Machine-learning estimates, not calculations

cubic ZrMo2(111) grown on orthorhombic Sr2Si(100) by ML-r2SCAN+rVV10 (remark: this method failed a lab check: work of separation) => work of separation 2 J/m²
monoclinic Y2MoO6(010) grown on trigonal BaSb2O6(10-11) by ML-r2SCAN+rVV10 => work of separation 1.5 J/m²
hexagonal Zr3Al3C5(0001) grown on trigonal Pr2O2S(0001) by ML-r2SCAN+rVV10 (remark: this method failed a lab check: work of separation) => work of separation 1.5 J/m²
bcc Ta(111) grown on tetragonal Ga2Te5(100) by ML-r2SCAN+rVV10 (remark: this method failed a lab check: work of separation) => work of separation 3.3 J/m²
F-43m Li2AgSb(110) on Pnma LaRhO3(001) by ML-r2SCAN+rVV10 => work of separation 1.7 J/m²
P63/mmc NbSe2(0001) on Fm-3m ThN(111) by ML-r2SCAN+rVV10 => work of separation 2.6 J/m²
tetragonal Nb4O5(100) grown on tetragonal CuAu(110) by ML-r2SCAN+rVV10 => work of separation 2.7 J/m²
monoclinic TaTe2(20-1) grown on cubic ScPt(110) by ML-r2SCAN+rVV10 => work of separation 1.3 J/m²